Surrogate-model predictions

SnO (P4/nmm, no. 129), interstitial Pt diffusion, tetragonal, net charge 0 / ML-DFT (r2SCAN) / migration barrier: 0.81 eV
zircon-type ZrSiO4, Ta-Cu pair (Ta_Si–Cu_i) / ML-hybrid DFT (HSE06) / complex binding energy (Ta_Si⁺ + Cu_i⁻ ⇌ (Ta_Si-Cu_i)⁰, positive if bound): 1.69 eV